Provenance: each value below was estimated by a machine-learned model emulating the named method, and none was calculated or measured. Some random noise has been added.

The entry for Zr on Ce's site next to interstitial Nb in ceria (CeO2) (Fm-3m) records the ML-HSE06 binding energy of the complex for neutral pair from neutral constituents (positive means attraction) as 1.2 eV.
The ML-HSE06 value of the pair binding energy (neutral defects, positive if bound) for the Taᵢ–Crᵢ pair in cubic cadmium(II) telluride is about 3.5 eV.
As for the (As_O + Co_i) complex in C-type scandium(III) oxide, the binding energy for neutral defects (> 0 is attractive) with ML-HSE06 comes out at about 3.4 eV.
The ML-HSE06 data give the binding energy (positive if they attract) (between neutral defects) for a Na dopant on a Ga site adjacent to Zr in an interstitial position in monoclinic InGaZnO4 (P2/m, chemically ordered alloy) as about 5.91 eV.
With ML-HSE06, the E_b (neutral defects, positive if bound) for the Pt_Ge–Al_Ge pair in α-quartz GeO2 (P3_121, no. 152) is 1.6 eV.
The table lists the ML-HSE06 pairing energy (neutral defects, > 0 is attractive) for H on N's site next to interstitial Cr in wurtzite GaN (P63mc) as 3.2 eV.
Checked the ML-HSE06 complex binding energy for neutral pair from neutral constituents (positive = bound) for P on N's site next to Te on N's site in wurtzite GaN (P63mc) and got 1.0 eV.
The ML-HSE06 value of the binding energy (positive if they attract) (between neutral defects) for the Br_{Te}-C_{Zn} complex in cubic zinc telluride is 0.4 eV.
The ML-HSE06 functional places the binding energy (positive if they attract) (between neutral defects) for the Re–Ta complex (Re_Ga–Ta_i) in GaSb-I at about 1.9 eV.
Using ML-HSE06, we find that the association energy (isolated defects minus complex) for neutral defects for a vacancy of N next to Ru on B's site in BN (F-43m) is 4.25 eV.
The ML-HSE06 functional places the pair binding energy for neutral pair from neutral constituents (energy released on pairing) for the complex formed by a hafnium substitutional on nitrogen and a tungsten substitutional on silicon in disilicon dinitride oxide (Si2N2O) (Cmc2_1) at 3.21 eV.
Density functional theory with ML-HSE06 puts the binding energy Eb for neutral pair from neutral constituents (> 0 is attractive) for an interstitial Nb atom complexed with an interstitial Fe atom (Nb_i–Fe_i) in cuprite (cuprous oxide) at 2.6 eV.
The ML-HSE06 prediction for the neutral binding energy (referenced to the two isolated neutral defects, positive if pairing is favoured) of the nearest-neighbour pair of Pd on the Te sublattice and one Zn atom adsorbed on the sheet in 1L MoTe$_2$ is 1.6 eV.
For a system consisting of P on O's site next to interstitial F in ceria (CeO2) (Fm-3m), the ML-HSE06 binding energy (positive if they attract) (between neutral defects) is 1.2 eV.
In the ML-HSE06 description of a single C atom replacing Mo as a nearest neighbour of Cr occupying one Te site in 1L MoTe$_2$, the pair binding energy (neutral charge states, negative if unbound) is 2.54 eV.
